These calculated values have been blurred a little, so none is exact.

We report the approximate DFT (r2SCAN) lowest energy found at a separation of 4.34 Å relative to the nearest-neighbor pair (charge state +2) for a pair made of a substitutional fluorine impurity at the oxygen site and a substitutional germanium impurity at the indium site (F_O–Ge_In) in bixbyite In2O3 as 0.54 eV.
Going by approximate DFT (r2SCAN), the lowest energy found at a separation of 4.47 Å relative to the nearest-neighbor pair (charge state -4) for C on O's site next to Ca on Zr's site in monoclinic ZrO2 (P21/c) should be -0.6 eV.
The approximate DFT (r2SCAN) functional places the lowest energy found at a separation of 4.36 Å relative to the nearest-neighbor pair (charge state -1) for a pair made of a substitutional aluminum impurity at the silicon site and a substitutional germanium impurity at the silicon site (Al_Si–Ge_Si) in 4H-SiC (P63mc) at about 0.00 eV.
The lowest energy found at a separation of 4.6 Å relative to the nearest-neighbor pair (charge state -1) for a pair made of a substitutional niobium impurity at the tungsten site and a vacant sulfur site (Nb_W–Va_S) in 2H-WS2, according to approximate DFT (r2SCAN), is 0.03 eV.
Within the approximate DFT (r2SCAN) approximation, the lowest energy found at a separation of 3.23 Å relative to the nearest-neighbor pair (charge state +1) for a pair made of a substitutional aluminum impurity at the gallium site and a substitutional oxygen impurity at the nitrogen site (Al_Ga–O_N) in GaN takes the value about -0.11 eV.
Going by approximate DFT (r2SCAN), the lowest energy found at a separation of 4.02 Å relative to the nearest-neighbor pair (charge state -2) for a pair made of a substitutional indium impurity at the hafnium site and a substitutional nitrogen impurity at the oxygen site (In_Hf–N_O) in baddeleyite-type HfO2 should be 0.13 eV.
The approximate DFT (r2SCAN) functional places the lowest energy found at a separation of 4.46 Å relative to the nearest-neighbor pair (charge state +1) for F on O's site next to Ti on Hf's site in HfO2 (Pca21) at about 0.22 eV.
Within approximate DFT (r2SCAN), the lowest energy found at a separation of 3.56 Å relative to the nearest-neighbor pair (charge state +2) for a pair made of a substitutional nitrogen impurity and a substitutional phosphorus impurity (N_C–P_C) in C (Fd-3m) comes to -0.3 eV.
We report the approximate DFT (r2SCAN) lowest energy found at a separation of 5.08 Å relative to the nearest-neighbor pair (charge state +2) for a pair made of a substitutional silicon impurity at the indium site and a substitutional silicon impurity at the indium site (Si_In–Si_In) in bixbyite In2O3 (Ia-3) as 0.8 eV.
